- Mg3Pt/amorphous Al2O3: ML-r2SCAN (remark: a learned potential made the glass) unrelaxed work of separation 1.70 J/m²
- Ir3N/amorphous ZrO2: ML-r2SCAN (remark: a learned potential made the glass) unrelaxed work of separation 1.94 J/m²
- crystalline Ti3AlN4 on amorphous Al2O3 with 7 O/nm² between them: ML-r2SCAN (remark: a learned potential made the glass) unrelaxed work of separation 4.42 J/m²
- Nb3Ni/amorphous Al2O3: ML-r2SCAN (remark: a learned potential made the glass) unrelaxed work of separation 2.57 J/m²